# Machine-learning estimates for possibly hypothetical materials

ML-DFT (r2SCAN) predicts that Bi2PtMg3Sn4 (space group P-4m2, No. 115) has an enthalpy of formation of -0.16 eV atom⁻¹.